# Values estimated by a neural network for possibly hypothetical materials (not calculations)

| Crystal | Symmetry | Method | Lowest plasmon [eV] |
|---|---|---|---|
| Rh5Ir15FeZn12Ti5 | P4 | ML-DFT-r2SCAN | 17.8 |
| Ru8Zn2TiHfCa8 | P-6m2 | ML-DFT-r2SCAN | 10.1 |
| CaPt2Au4Al | R-3m | ML-DFT-r2SCAN | 12.1 |
| AgTh4C3 | P63/mmc | ML-DFT-r2SCAN | 13.0 |
| MnSiTe4 | P2/m | ML-r²SCAN+rVV10 | 17.9 |
| Ni2RbP4 | I4/mmm | ML-DFT-r2SCAN | 15.6 |
| Ru3Pd8Ga2In2 | C2/m | ML-DFT-r2SCAN | 15.1 |
| Al4Mg2Ba3 | C2/m | ML-DFT-r2SCAN | 9.9 |
| LaFeAs | P4mm | ML-DFT-r2SCAN | 14.1 |
| Au6PtAg3Al12Ba4 | P-3m1 | ML-DFT-r2SCAN | 11.3 |
| GaNiPdLa | F-43m | ML-DFT-r2SCAN | 12.6 |
| In3Si8SnTe16 | P-42m | ML-r²SCAN+rVV10 | 14.5 |
| Ni4CaSb12 | Im-3 | ML-r²SCAN+rVV10 | 15.7 |
| Cu4MnMg15Ca3 | P4/mmm | ML-DFT-r2SCAN | 10.9 |
| Ru5Mg | Cmcm | ML-DFT-r2SCAN | 11.8 |
| AlNb11 | Immm | ML-DFT-r2SCAN | 17.6 |